Estimated by a model fitted to DFT

compound & space group & case & method & result \\
\hline
monoclinic hafnium oxide & P2$_1$/c & pair made of Mn incorporated on the Hf sublattice and a N interstitial & ML-predicted HSE06 & pairing energy (energy released on pairing) for Mn$_\text{Hf}$′′′ + N$_\text{i}$′′′ -> (Mn$_\text{Hf}$-N$_\text{i}$)′′′′′′ -1.59 eV \\
4H-silicon carbide & P6$_3$mc & pair made of Pt incorporated on the Si sublattice and S incorporated on the C sublattice & ML-estimated HSE06 & pairing energy (energy released on pairing) for Pt$_\text{Si}$′′ + S$_\text{C}^{×}$ -> (Pt$_\text{Si}$-S$_\text{C}$)′′ 2.71 eV \\
α-quartz silica & P3$_2$21 & pair made of As incorporated on the O sublattice and Sn incorporated on the Si sublattice & ML-predicted HSE06 & pairing energy (energy released on pairing) for neutral defects 0.85 eV \\
monoclinic gallium oxide & - & pair made of Cl incorporated on the O sublattice and a vanadium interstitial & estimated HSE06 & pairing energy (energy released on pairing) for Cl$_\text{O}^{•}$ + vanadium$_\text{i}^{•}$ -> (Cl$_\text{O}$-vanadium$_\text{i}$)$^{••}$ -0.43 eV \\
c-indium oxide & - & pair made of I incorporated on the O sublattice and Sc incorporated on the In sublattice & surrogate HSE06 & pairing energy (energy released on pairing) for I$_\text{O}^{•••}$ + Sc$_\text{In}^{×}$ -> (I$_\text{O}$-Sc$_\text{In}$)$^{•••}$ 0.5 eV \\
alpha-alumina & - & pair made of Li incorporated on the Al sublattice and S incorporated on the O sublattice & estimated HSE06 & pairing energy (energy released on pairing) for E$_F$ at the VBM 4.79 eV \\
wurtzite AlN & P63mc & As on N's site next to P on N's site & estimated HSE06 & pairing energy (energy released on pairing) for neutral defects 0 eV \\
baddeleyite (zirconia) & - & pair made of In incorporated on the Zr sublattice and Y incorporated on the Zr sublattice & estimated HSE06 & pairing energy (energy released on pairing) for In$_\text{Zr}^{×}$ + Y$_\text{Zr}^{×}$ -> (In$_\text{Zr}$-Y$_\text{Zr}$)$^{×}$ 1.16 eV \\
zinc oxide & - & pair made of N incorporated on the O sublattice and S incorporated on the O sublattice & ML-predicted HSE06 & pairing energy (energy released on pairing) for neutral defects 0.19 eV \\
wurtzite GaN & P63mc & Li on Ga's site next to interstitial K & estimated HSE06 & pairing energy (energy released on pairing) for Li$_\text{Ga}^{×}$ + K$_\text{i}^{•}$ -> (Li$_\text{Ga}$-K$_\text{i}$)$^{•}$ 0.8 eV \\